Machine-learning estimates for known or invented materials (not first-principles results)

We ran ML-r²SCAN+rVV10 on NaSiSbS4 (Cmc21, no. 36) and found that its ΔH_f is -0.76 eV per atom.
We ran an ML model of a dielectric-dependent hybrid + SOC on Sr0.5Pb0.5TiO3/Ba0.5Sr0.5TiO3 on NaTaO3(001) (remark: this method failed a lab check) and found that its ΔE_v (Sr0.5Pb0.5TiO3 relative to Ba0.5Sr0.5TiO3) is 0.92 eV.
When BL TaTe4Cl is calculated with ML-r²SCAN+rVV10 (remark: this method failed a lab check), the W_sep is 0.308 J m⁻².
We ran ML-r²SCAN on the PdBa(130) surface (Cmcm, no. 63) and found that its work function Φ is 2.38 eV.
We ran ML-r²SCAN+rVV10 with HSE06 band edges on Fm-3m LaSb(100) on P63mc AlN(10-10) (remark: this method failed a lab check) and found that its barrier height Φ_Bn is 2.70 eV.
We ran ML-HSE on LaSrSbSe4 (Pnma, no. 62) and found that its estimated band gap E_g is 1.69 eV.
When I-42d ZnSnAs2(100) on a Pm-3m YPd3(111) substrate is calculated with ML-r²SCAN+rVV10 (remark: this method failed a lab check), the ideal work of separation is 2.09 J m⁻².
We ran ML-r²SCAN with hybrid band edges on Zr0.1Hf0.9O2 on a Ge substrate (remark: a learned potential made the glass; this method failed a lab check) and found that its conduction band offset (CBO, barrier for electrons) is 2.63 eV.
When a film of crystalline NbInN2 on ZrO2 is calculated with ML-r²SCAN (remark: a learned potential made the glass), the work of separation with slabs frozen at the interface geometry is 1.55 J m⁻².
When the (331) surface of ZnSn2P2S7 (Fm-3m) (from the bulk band edges) is calculated with ML-HSE, the ionization energy is 5.93 eV.
When CuCrF6 (P-1) is calculated with ML-r²SCAN+U (remark: without LO-TO splitting), the maximum zone-center phonon frequency (no LO-TO splitting) is 607 1/cm.
We ran ML-r²SCAN+rVV10 with HSE06 band edges on CuZn(110) deposited on WO3(−101) (monoclinic tungsten trioxide type) and found that its barrier height Φ_Bn is 0.02 eV.